hafnium trichloride (HfCl3) (R-3m, No. 166) displays an ML-estimated elastic constant C44 of 5.5 gigapascals.